# Properties predicted by machine learning for materials that may not exist

Within ML-r²SCAN, Cd and Mg on each other's sites in MgCd3 (P63/mmc) (charge: 0) is found to have an energy to exchange two nearby atoms of 0.2 eV.
a-Sc0.69Ca0.31 was studied in ML-r²SCAN (remark: a learned potential made the glass), where its formation energy equals 0.1 eV/atom.